Estimates for ideal, clean interfaces

We ran estimated r²SCAN+rVV10 on P-3m1 BaMg2As2(0001) on I-42m Cu2ZnGeS4(001) and found that its work of interfacial separation is 1 J m-2.